ML-r2SCAN gives Y<sub>4</sub>NiCu<sub>2</sub>Ga [R-3m] a luminous transmittance of a 10 nm thick film of 37 %.